# Output of a DFT surrogate

film of CoF₂(101) [P4₂/mnm] on SnO(001) [P4/nmm]
functional: ML-r2SCAN+rVV10 with HSE06 band edges
valence band offset (film relative to the substrate): -2.49 eV

film of ZrCl₂(0001) [R3m] on LaNbO₄(221̄) [C2/c]
functional: ML-r2SCAN+rVV10 with HSE06 band edges
valence band offset (film relative to the substrate): 3.41 eV

R-3m Ba3Nb2O8(0001) on Fm-3m Li2Se(111)
functional: ML-r2SCAN+rVV10 with HSE06 band edges
valence band offset (film relative to the substrate): -2.51 eV

film of InGaN₂(110) [Pmc2₁] [wurtzite (10-10)] on LiC(101) [Immm]
functional: ML-r2SCAN+rVV10 with HSE06 band edges
valence band offset (film relative to the substrate): 1.99 eV

film of GeTe(112̄0) [R3m] on MoSe₂(0001) [P6₃/mmc], coincidence cell 2
functional: ML-r2SCAN+rVV10 with HSE06 band edges
valence band offset (film relative to the substrate): 0.58 eV

R-3m RbNdO2(0001) on Cc Ga2Se3(010)
functional: ML-r2SCAN+rVV10 with HSE06 band edges
remark: 4f levels left out
valence band offset (film relative to the substrate): 0.94 eV

P63/mmc GaS(0001) on Immm Na2PtO2(001)
functional: ML-r2SCAN+rVV10 with HSE06 band edges
valence band offset (film relative to the substrate): -1.36 eV

film of MgMoO₄(110) [C2/m] on BiAlO₃(110) [Pm3̄m]
functional: ML-r2SCAN+rVV10 with HSE06 band edges
valence band offset (film relative to the substrate): -1.15 eV

film of ThNiSn(110) [F4̄3m] on BP(110) [F4̄3m]
functional: ML-r2SCAN+rVV10 with HSE06 band edges
valence band offset (film relative to the substrate): 0.43 eV

film of ZnGa₂O₄(111) [Fd3̄m] on C(100) [Fd3̄m], coincidence cell 3
functional: ML-r2SCAN+rVV10 with HSE06 band edges
valence band offset (film relative to the substrate): -1.85 eV

film of La₂SiO₅(100) [P2₁/c] on AlNbO₄(201̄) [C2/m]
functional: ML-r2SCAN+rVV10 with HSE06 band edges
valence band offset (film relative to the substrate): -0.21 eV

film of InSb(110) [F4̄3m] on InSb(110) [F4̄3m], coincidence cell 2
functional: ML-r2SCAN+rVV10 with HSE06 band edges
valence band offset (film relative to the substrate): 0.01 eV

film of Xe(100) [Fm3̄m] on Ba₃MgNb₂O₉(011̄1) [P3̄m1]
functional: ML-r2SCAN+rVV10 with HSE06 band edges
valence band offset (film relative to the substrate): -1.26 eV

film of Si₂ZrN₄(100) [Aea2] on Ga₇Te₁₀(011̄2) [R32]
functional: ML-r2SCAN+rVV10 with HSE06 band edges
valence band offset (film relative to the substrate): -1.41 eV

film of Cu₂SiS₃(010) [Cc] on SrNb₆O₁₆(010) [Amm2]
functional: ML-r2SCAN+rVV10 with HSE06 band edges
valence band offset (film relative to the substrate): 2.25 eV

P63/mmc TlInS2(10-10) on I-42m Cu2HgGeS4(001)
functional: ML-r2SCAN+rVV10 with HSE06 band edges
valence band offset (film relative to the substrate): -0.27 eV

Imma Zn2SnO4(100) [spinel (110)] on R-3m SrNiF6(11-20)
functional: ML-r2SCAN+rVV10 with HSE06 band edges
valence band offset (film relative to the substrate): 2.39 eV

film of InGaP₂(100) [P4̄m2] [zincblende (110)] on Si(110) [Fd3̄m], coincidence cell 2
functional: ML-r2SCAN+rVV10 with HSE06 band edges
valence band offset (film relative to the substrate): -0.24 eV

film of BN(0001) [P6₃/mmc] on Li₃Sb(100) [Fm3̄m]
functional: ML-r2SCAN+rVV10 with HSE06 band edges
valence band offset (film relative to the substrate): -4.52 eV

film of CaWO₄(001) [I4₁/a] on CaO(100) [Fm3̄m], coincidence cell 2
functional: ML-r2SCAN+rVV10 with HSE06 band edges
valence band offset (film relative to the substrate): -2.28 eV

film of PbTiO₃(100) [P4mm] on NaYS₂(0001) [R3̄m], coincidence cell 2
functional: ML-r2SCAN+rVV10 with HSE06 band edges
valence band offset (film relative to the substrate): -0.47 eV

film of InBr(110) [Cmcm] on YScO₃(100) [Pnma]
functional: ML-r2SCAN+rVV10 with HSE06 band edges
valence band offset (film relative to the substrate): 2.74 eV

film of Zr₂N₂S(0001) [P6₃/mmc] on Si₃Ge(210) [P4̄m2] [diamond structure (310)]
functional: ML-r2SCAN+rVV10 with HSE06 band edges
valence band offset (film relative to the substrate): -1.14 eV

R-3m NaInSe2(10-14) on P-4m2 HgCdTe2(001) [zincblende (100)]
functional: ML-r2SCAN+rVV10 with HSE06 band edges
valence band offset (film relative to the substrate): -0.98 eV

film of Sr₃P₂O₈(0001) [R3̄m] on AlGaN₂(010) [Pmc2₁] [wurtzite (10-10)], coincidence cell 2
functional: ML-r2SCAN+rVV10 with HSE06 band edges
valence band offset (film relative to the substrate): -1.34 eV

film of CdSe(0001)A [P6₃mc] on Bi₂TeO₆(010) [Cmce]
functional: ML-r2SCAN+rVV10 with HSE06 band edges
valence band offset (film relative to the substrate): 1.60 eV

film of RbSmO₂(0001) [R3̄m] on Sb₂Te₃(0001) [R3̄m]
functional: ML-r2SCAN+rVV10 with HSE06 band edges
remark: 4f levels left out
valence band offset (film relative to the substrate): -0.12 eV

Fm-3m NaF(100) on P21/m Zn3Mo2O9(10-2)
functional: ML-r2SCAN+rVV10 with HSE06 band edges
valence band offset (film relative to the substrate): -1.87 eV

film of Ga₂O₃(011̄2) [R3̄c] on BN(100) [F4̄3m]
functional: ML-r2SCAN+rVV10 with HSE06 band edges
valence band offset (film relative to the substrate): -2.48 eV

film of ZnWO₄(110) [P2/c] on Cu₂CdSiSe₄(010) [Pmn2₁]
functional: ML-r2SCAN+rVV10 with HSE06 band edges
valence band offset (film relative to the substrate): -3.11 eV

film of MgTiO₃(0001) [R3̄] on ZnTe(110) [F4̄3m]
functional: ML-r2SCAN+rVV10 with HSE06 band edges
valence band offset (film relative to the substrate): -2.27 eV

film of ScNiSb(110) [F4̄3m] on RbO(001) [Immm]
functional: ML-r2SCAN+rVV10 with HSE06 band edges
valence band offset (film relative to the substrate): 0.69 eV